# Output of a DFT surrogate (not calculations)

| crystal | symmetry | functional | C33 [GPa] |
|---|---|---|---|
| Al3Ag12Mg | P4/mmm, no. 123 | ML-r²SCAN | 119 |
| Sc8AsP3Te4 | R-3m, no. 166 | ML-r²SCAN | 145 |
| Ti3Mg4 | I4/mmm | ML-r²SCAN | 80 |
| Rb2TeS2 | Cmc2_1, no. 36 | ML-r2SCAN+rVV10 and r2SCAN | 38 |